Estimated by a model fitted to DFT

We ran estimated r²SCAN+rVV10 on the NaCl-type KH(100)/cubic NaBr(110) interface and found that its work of separation W_sep is 0.32 J/m2.

When the cubic Xe(111)/cubic CuI(111)B interface is calculated with estimated r²SCAN+rVV10, the work of separation W_sep is 0.17 J/m2.

When the D03 LaMg3(110)/chalcopyrite-type ZnSnSb2(110) interface is calculated with estimated r²SCAN+rVV10 (remark: this method failed a lab check: work of separation), the work of separation W_sep is 1.64 J/m2.

We ran estimated r²SCAN+rVV10 on the B35 CoSn(10-10)/cubic C(111) interface (remark: this method failed a lab check: work of separation) and found that its work of separation W_sep is 4.5 J/m2.